K-Pd-In compound K₅Pd₂In in I4/mcm by ML-r2SCAN → bulk elastic modulus 14 GPa
Cu₅Pb₂Pd₈SrW in R-3m by ML-r2SCAN → bulk elastic modulus 119 GPa